GaTa₃(PO₄)₆ in R3 by ML-r²SCAN+U and HSE06 → strongest infrared line's intensity 10556 km/mol
CsRbPbCl₄ in I4mm by ML-r²SCAN shifted to the HSE06 gap with spin–orbit coupling → refractive index at 589 nm (across c) 1.93